formula, space group, case, functional, remark, trap level Et − Ev (0/-) [eV]
Al3AgAs2Se2, No. 115, vanadium incorporated on the Al sublattice, ML-HSE, further charges may be stable, 1.21
BiSb3O9, No. 11, N incorporated on the O sublattice (NO), ML-r2SCAN with HSE06 band edges, further charges may be stable, 1.70
Cu2AlO2(AsO4), P-1, Cu vacancy, ML-r2SCAN with HSE06 band edges, further charges may be stable, 1.59
RaAl2S4, P63, Sc on Al's site, ML-r2SCAN with HSE06 band edges, further charges may be stable, 3.93
LiRaP, Pnma, Ra vacancy, ML-r2SCAN+rVV10 with HSE06 band edges, further charges may be stable, 0.12
As2O11S2, No. 15, As interstitial (As_i), ML-r2SCAN with HSE06 band edges, further charges may be stable, 3.67
BaAg2SnSeS3, P1, F on Se's site, ML-DD-RSH-CAM, further charges may be stable, 0.61
Ba4Ti3O10, Fmm2, Zr on Ti's site, ML-r2SCAN with HSE06 band edges, further charges may be stable, 3.99